Neither calculated nor measured, every value below is a machine-learned model's estimate of what the named method would find. Some random noise has been added.

What does ML-HSE06 give for the pairing energy (energy cost of separating the pair) for neutral pair from neutral constituents of interstitial Pd next to interstitial Pd in wurtzite ZnO (P63mc)? about 2.0 eV.
According to ML-HSE06, the pair binding energy (neutral charge states, negative if unbound) for an extra Ru atom on the monolayer and substitutional H on the S site on neighbouring sites in single-layer WS2 equals about 2.95 eV.
Checked the ML-HSE06 pair binding energy (neutral charge states, negative if unbound) for the 1NN complex of substitutional Si on the S site with an added Fe atom on top of the layer in single-layer MoS2 and got 2.45 eV.
The short answer is that the ML-HSE06 E_bind (energy cost of separating the pair) for neutral pair from neutral constituents for a pair made of an arsenic substitutional on tin and interstitial boron in cassiterite (tin dioxide) is about 0.67 eV.
